- body-centered cubic Na(111) covered by orthorhombic Ru₄Si₃(010): ML-r2SCAN+rVV10 work function of Ru₄Si₃ minus that of Na 2.18 eV
- Pm-3m LaMg(100) on Im-3m V(100): ML-r2SCAN+rVV10 work function of LaMg minus that of V -1.18 eV
- tetragonal FePd(100) covered by rutile-type RuO₂(110): ML-r2SCAN+rVV10 work function of RuO₂ minus that of FePd 1.54 eV
- tetragonal Ta₃B₂(100) covered by hexagonal Cr₂AlC(0001): ML-r2SCAN+rVV10 work function of Cr₂AlC minus that of Ta₃B₂ 0.65 eV
- orthorhombic CrB(111) covered by orthorhombic Ti₉Se₂(010): ML-r2SCAN+rVV10 work function of Ti₉Se₂ minus that of CrB -1.08 eV
- tetragonal BaNb₇O₉(001) covered by hexagonal close-packed Os(0001): ML-r2SCAN+rVV10 work function of Os minus that of BaNb₇O₉ 2.59 eV
- hexagonal WC(101̄1) covered by monoclinic Ta₂Te₃(201̄): ML-r2SCAN+rVV10 work function of Ta₂Te₃ minus that of WC 0.58 eV
- TiSi₂(010) (Cmcm) covered by hexagonal V₂AlC(0001): ML-r2SCAN+rVV10 work function of V₂AlC minus that of TiSi₂ -0.39 eV
- TaN(112̄0) (P6̄m2) covered by cubic V₃Sn(110): ML-r2SCAN+rVV10 work function of V₃Sn minus that of TaN -0.86 eV
- monoclinic HfTe₃(001) covered by rhombohedral Ti₅Al₂C₃(0001): ML-r2SCAN+rVV10 work function of Ti₅Al₂C₃ minus that of HfTe₃ -0.15 eV
- hexagonal Hf₂S(0001) covered by cubic LaPt₂(111): ML-r2SCAN+rVV10 work function of LaPt₂ minus that of Hf₂S -0.79 eV
- rhombohedral Bi₃Se₄(0001) covered by cubic Cu₃Au(110): ML-r2SCAN+rVV10 work function of Cu₃Au minus that of Bi₃Se₄ -0.22 eV